These calculated values have been blurred a little, so none is exact

* Ge in Fd-3m, Zn interstitial carrying total charge +2, diamond-cubic: approximate HSE06 energy barrier for diffusion (excluding formation) (in all three dimensions) 0.08 eV
* hexagonal La2O3, vacancy left by a missing O atom next to substitutional Ge on the La site: approximate HSE06 +3/+1 level, VBM-referenced 2.53 eV
* bixbyite In2O3, complex of a C_O substitution and Zn in place of one In atom: approximate HSE06 (remark: the host may rearrange around C_O(+4)) fixed-charge binding energy (q = +3) 2.54 eV
* wurtzite ZnO, Mg on Zn's site next to Sn on Zn's site: approximate HSE06 (remark: at or just beyond a band edge in HSE06) ε(+1/0) above the valence band maximum 2.81 eV
* hafnon, HfSiO4, Ti_Hf-Y_Hf pair: approximate HSE06 binding energy (attraction positive) for Ti_Hf(0) + Y_Hf(0) → Ti_Hf–Y_Hf(0) 0.21 eV
* θ-Al2O3, nearest-neighbor pair of silicon in place of one aluminum atom and hafnium substituting for aluminum: approximate HSE06 E(+2/0) − E_VBM 4.94 eV
* ZrO2, Ta atom at an interstitial site in the +2 charge state, monoclinic, unpaired electrons: 1: approximate HSE06 activation energy for migration (along [1 0 1]) 2.76 eV
* 4H-SiC, P on Si's site next to interstitial O: approximate HSE06 binding energy (positive if they attract) (Fermi level at the conduction band's bottom) 0.63 eV
* monoclinic HfO2, Ca on the Hf site next to Lu in place of one Hf atom: approximate HSE06 pair binding energy for a Fermi level at the conduction band's bottom -0.35 eV
* BN in F-43m, interstitially diffusing Ru [+2], zinc-blende: approximate r2SCAN diffusion barrier (in all three dimensions) 3.62 eV
* alpha-quartz GeO2 in P3121, F on O's site next to a vacancy of Ge: approximate HSE06 (remark: F_O–v_Ge(+1) can rearrange into a lower defect; F_O–v_Ge can rearrange into a lower defect; v_Ge can rearrange into a lower defect) binding energy when E_F lies at mid-gap 2.44 eV
* wurtzite GaN, -2 state of Ga-site Ge with an adjacent Ga vacancy: approximate r2SCAN migration enthalpy (within the (0 0 1) plane) 2.46 eV
* InGaZnO4 in P2/m, complex of hafnium in place of one indium atom and tin on the indium site, an ordered alloy: approximate HSE06 charge-neutral pair binding energy -0.34 eV
* diamond cubic Si in Fd-3m, S at a Si site next to a Sn_Si substitution: approximate HSE06 binding energy (positive if they attract) (Fermi level at the valence band's top) -0.1 eV
* diamond, O on C's site: approximate HSE06 position of the +1/0 level above the VBM 2.02 eV
* SiO2, As on interstitial sites [+1], α-quartz, unpaired electrons: 2: approximate HSE06 (remark: The lowest form's or the saddle's largest moves, in the smaller cell and then in HSE06, add up to over 0.8 Å, so HSE06's value is less sure) migration enthalpy (along [0 0 1]) 0.09 eV
* bixbyite Sc2O3, Sb(i)^+1: approximate r2SCAN diffusion barrier (in all three dimensions) 2.11 eV
* MgO, 0 state of interstitial Co atoms, rock-salt, unpaired electrons: 1: approximate r2SCAN migration barrier (in all three dimensions) 0.23 eV
* β-Ga2O3, Be on the Ga site paired with Fe at a Ga site: approximate HSE06 (-1/-2) level measured from the valence band maximum 3.98 eV
* In0.5Ga0.5As, with In and Ga in alternate (001) planes (the real alloy is mostly random), S_As substitution next to a H_i interstitial: approximate HSE06 binding energy (positive if they attract) (S_As(+1) + H_i(+1) + 2 e⁻ → S_As–H_i(0)) 0.42 eV
* litharge-type SnO, Na substituting for Sn next to a missing O atom: approximate HSE06 complex binding energy with E_F at the conduction band's bottom 0.4 eV
* CaF2, interstitially diffusing Si in charge state +4, fluorite-type: approximate r2SCAN (remark: 8 of the search's elastic bands or relaxations gave no result, which could hide a lower path; r2SCAN's barrier changed by -0.53 eV from the smaller supercell to the larger, so it may not be converged in the cell's size; Not every hop of the path was converged in the final supercell; The lowest form's or the saddle's largest moves, in the smaller cell and then in HSE06, add up to over 0.8 Å, so HSE06's value is less sure) hopping barrier for long-range diffusion (in all three dimensions) 1.77 eV
* MoS2 in P63/mmc, 0 state of the As interstitial, bulk 2H, unpaired electrons: 1: approximate HSE06 (remark: r2SCAN's barrier changed by -0.16 eV from the smaller supercell to the larger, so it may not be converged in the cell's size; By r2SCAN's final energies the form with 3 unpaired electrons is 0.04 eV lower, but its own barrier failed a test) kinetic barrier to long-range diffusion (within the (0 0 1) plane) 0.29 eV
* zinc-blende GaAs, Cu on Ga's site next to interstitial H: approximate HSE06 binding energy at E_F = the conduction band's bottom 0.62 eV